Machine-learning estimates, not calculations

Fe3Si(111) on MnPS3(001) | surrogate r²SCAN+rVV10 (remark: this method failed a lab check: work of separation) | work of separation 1.7 J m-2
Sr2B2O5(100) on cubic ZnS(110) | surrogate r²SCAN+rVV10 | work of separation 0.7 J m-2